β-Ga1.25Al0.75O3/β-AlGaO3 interface, pseudomorphic on β-Ga2O3(010) | an ML model of a dielectric-dependent hybrid with spin–orbit coupling (remark: this method failed a lab check) | VBO (β-Al0.75Ga1.25O3 relative to β-AlGaO3) 0.03 eV
film of RbBr (110) (Fm-3m) on CsAu (110) (Pm-3m) | ML-r2SCAN+rVV10 with HSE06 band edges | VBO (RbBr relative to CsAu) -3.07 eV
IrCoSe6 in No. 2 | ML-DFT-r2SCAN | ΔEf -0.21 eV per atom
Co4InBe2Ti2Sc in No. 6 | ML-DFT-r2SCAN | ΔEf -0.23 eV per atom
YB6 (110) (Pm-3m)/ZnWO4 (110) (P2/c) interface | ML-r2SCAN+rVV10 with HSE06 band edges (remark: this method failed a lab check) | n-SBH 0.44 eV
AlMnBO5 in No. 2, one manganese and one aluminum atom with their lattice sites swapped, charge: 0 | ML-DFT-r2SCAN | energy cost of swapping two nearby atoms 0.86 eV
amorphous Ta31Te57Ni12 | ML-r2SCAN+rVV10 (remark: a learned potential made the glass) | formation energy -0.25 eV per atom
Hf3ZrAs4 in No. 156, (10-10) facet | ML-RPBE | E_ads of OH (RPBE) -1.98 eV
GaAgSiTe4 in No. 82 | ML-r2SCAN+rVV10 | valence-band hole effective mass 0.56 m_e
In0.8125Al0.1875As0.625P0.375/InP interface, pseudomorphic on InAs(110) | ML-HSE06 with spin–orbit coupling (remark: this method failed a lab check) | CBO (InP relative to In0.8125Al0.1875As0.625P0.375) 0.02 eV
Ga0.9375In0.0625N/AlN interface, pseudomorphic on AlN(0001) | ML-HSE06 with spin–orbit coupling (remark: this method failed a lab check) | VBO (In0.0625Ga0.9375N relative to AlN) 0.98 eV
amorphous germanium-silicon-antimony-sulfur (20 at.% Ge, 18 at.% Si, 16 at.% Sb and 46 at.% S) | ML-r2SCAN with HSE06's shift (remark: a learned potential made the glass; this method failed a lab check) | predicted optical gap E_opt from Tauc extrapolation 1.12 eV
Nb0.8B0.2O1.9/4H-SiC interface | ML-r2SCAN with hybrid band edges (remark: a learned potential made the glass; this method failed a lab check) | CBO (Nb0.8B0.2O1.9 relative to 4H-SiC) -0.21 eV
Y5Hf4Ta2Nb2C9 in Fmm2 | ML-DFT-r2SCAN | shear modulus 101 GPa
amorphous Zr23.3Ge5.3Hf4.7O66.7 | ML-r2SCAN with HSE06's shift (remark: a learned potential made the glass; this method failed a lab check) | predicted optical gap E_opt from Tauc extrapolation 5.15 eV
padmaite (BiPdSe), (110) facet | ML-DFT-r2SCAN | E_vac − EF 4.86 eV